Surrogate-model predictions

- Al2O3, Ba_int [+2], θ-phase: surrogate r2SCAN migration energy 1.27 eV
- BAs [F-43m], Sb migration by the interstitial mechanism, zinc-blende, charge +3: ML-estimated r2SCAN migration enthalpy 2.6 eV
- Ir [Fm-3m], vacancy-mediated oxygen diffusion, fcc, on Ir's site, paired with a vacancy of Ir: estimated r2SCAN migration barrier 1.65 eV
- silicon, Ca_Si-V_Si pair with charge +2: estimated r2SCAN migration barrier 2.19 eV
- GaN, Nb interstitial in charge state +3, wurtzite: ML-r2SCAN activation energy for migration 1.65 eV
- CdTe [F-43m], Br hopping via vacancies, zinc-blende, on Te's site, paired with a vacancy of Te, charge +1: ML-predicted r2SCAN migration barrier 1.55 eV
- SiC, interstitial In in the 0 charge state, 3C: ML-r2SCAN activation energy for migration 2.02 eV
- crystalline InGaZnO4, with Ga and Zn ordered in rows, interstitially diffusing Ca, q = +2: surrogate r2SCAN diffusion barrier 1.15 eV